Output of a DFT surrogate for known or invented materials (not first-principles results).

crystal; theory; film–substrate separation [Å]
interface between Tl(0001) and AlF3(01−12) (rhombohedral trifluoride type); ML-r²SCAN+rVV10; 2.38
Al3Sc(111) on OsB2(110) (ruthenium diboride structure); ML-r²SCAN+rVV10; 1.83
interface between Rh(001) and TaN(110) (rock salt structure); ML-r²SCAN+rVV10; 1.95
interface between V(110) and V2C(110) (ζ-Fe2N type); ML-r²SCAN+rVV10; 1.54
interface between Ca(001) and Ti-terminated Ti2GaC(0001) (211 MAX type); ML-r²SCAN+rVV10; 2.84
interface between Ir(111) and Ti-terminated Ti2GaC(0001) (211 MAX type); ML-r²SCAN+rVV10; 2.22
interface between Ta(110) and BaF2(111) (fluorite type); ML-r²SCAN+rVV10; 2.20
interface between Nb(110) and WO2(100) (tugarinovite type); ML-r²SCAN+rVV10; 1.58
interface between Fe(110) and TaC(110) (rock salt type); ML-r²SCAN+rVV10; 1.88
interface between Fe(110) and WSi2(001) (molybdenum disilicide type); ML-r²SCAN+rVV10; 1.82
interface between Sb(0001) and ZrO2(210) (polar orthorhombic hafnia structure); ML-r²SCAN+rVV10; 2.27
Al3Sc(111) on B-ended Mo2B(001) (CuAl2 structure); ML-r²SCAN+rVV10; 1.58
Tl(0001) on RuO2(100) (rutile structure); ML-r²SCAN+rVV10; 1.68
interface between TiN(001) and Pt-terminated PtCoO2(0001) (delafossite type); ML-r²SCAN+rVV10; 2.11
interface between Tl(0001) and MoO2(010) (tugarinovite type); ML-r²SCAN+rVV10; 2.30
interface between Ni(001) and Ta2Si(112) (CuAl2 type); ML-r²SCAN+rVV10; 1.56